According to ML-DFT-r2SCAN, H3FeN2 (space group I-42d) has a compression modulus of 35.0 GPa.

According to ML-r²SCAN+rVV10, orthorhombic cesium tetrabromozincate (space group Pnma) has a compression modulus of 14.2 GPa.

At the ML-DFT-r2SCAN level, trigonal B₂In₂TaTi₃ (space group P3m1) shows a compression modulus of 137 GPa.

According to ML-r²SCAN+U, monoclinic Ca₄MgO₈ (space group Pc) has a compression modulus of 99 GPa.

At the ML-DFT-r2SCAN level, IrAl2Si2 (space group C2/m) shows a compression modulus of 143 GPa.

At the ML-DFT-r2SCAN level, double perovskite CuLa₂O₆Rh shows a compression modulus of 166 GPa.

According to ML-DFT-r2SCAN, monoclinic NPtSr₆ (space group C2/m) has a compression modulus of 20.1 GPa.

At the ML-r²SCAN+rVV10 level, orthorhombic BN₃Sm₄ (space group Cmcm) shows a compression modulus of 137 GPa.

According to ML-DFT-r2SCAN, tetragonal CuNi₂S₄V (space group P-42m) has a compression modulus of 45.6 GPa.

According to ML-DFT-r2SCAN, triclinic Sc₂Ta₇Ti₉Zr₂ (space group P-1) has a compression modulus of 121 GPa.

According to ML-r²SCAN+rVV10, orthorhombic CuLaRaS₃ (space group Cmcm) has a compression modulus of 52 GPa.

At the ML-DFT-r2SCAN level, Zn2Ge2Sb3P (space group C2) shows a compression modulus of 58 GPa.

At the ML-DFT-r2SCAN level, monoclinic Ag₂GeTe₄Tl₂ (space group P2/c) shows a compression modulus of 23.2 GPa.

At the ML-DFT-r2SCAN level, orthorhombic In₃Ir₃Tl₂ (space group Pmmn) shows a compression modulus of 102 GPa.

At the ML-DFT-r2SCAN level, trigonal Ag₃Au₂Mg₅ (space group P-31m) shows a compression modulus of 78 GPa.

At the ML-DFT-r2SCAN level, CsSmP4O12 (space group C2/c) shows a compression modulus of 42.8 GPa.

According to ML-r²SCAN+U, monoclinic Ag₄F₃O₁₆V₈ (space group P2₁/c) has a compression modulus of 121 GPa.

At the ML-DFT-r2SCAN level, cubic BaLaLiO₆Te (space group F-43m) shows a compression modulus of 106 GPa.

At the ML-DFT-r2SCAN level, tetragonal Al₇Cr₅Sc₉V₄Zr₃ (space group P4/mmm) shows a compression modulus of 84 GPa.

According to ML-DFT-r2SCAN, triclinic Bi₈O₂₈PtSi₇ (space group P1) has a compression modulus of 66 GPa.

According to ML-r²SCAN+U, tetragonal Co₈CsNb₈O₃₂Rb₇ (space group P4₁22) has a compression modulus of 121 GPa.

According to ML-DFT-r2SCAN, tetragonal Co₂O₇PdTi₄ (space group I4/mmm) has a compression modulus of 193 GPa.

At the ML-DFT-r2SCAN level, tetragonal Ga₄PdPt (space group P4/mmm) shows a compression modulus of 119 GPa.

At the ML-DFT-r2SCAN level, TmBeSi2Pt3 (space group I4/mmm) shows a compression modulus of 173 GPa.

According to ML-DFT-PBEsol, orthorhombic BBe₄C₂ (space group Cmcm) has a compression modulus of 191 GPa.

According to ML-r²SCAN+U+rVV10, rhombohedral BiMn₃O₆ (space group R-3) has a compression modulus of 137 GPa.

At the ML-DFT-r2SCAN level, rhombohedral Ca₃Mg₃Zn₂ (space group R3m) shows a compression modulus of 32.6 GPa.

At the ML-DFT-r2SCAN level, Na7Sr8Mg9 (space group R-3m) shows a compression modulus of 15.4 GPa.

According to ML-r²SCAN+rVV10, triclinic As₃In₂La₂O₁₃ (space group P1) has a compression modulus of 96 GPa.

According to ML-DFT-r2SCAN, monoclinic Li₂MgN₁₀Sc₂Ti₅ (space group Cm) has a compression modulus of 206 GPa.

At the ML-r²SCAN+rVV10 level, BeAg3Se3 (space group Pm-3n) shows a compression modulus of 60 GPa.

According to ML-DFT-r2SCAN, Te2Ir2SeS3 (space group R-3m) has a compression modulus of 64 GPa.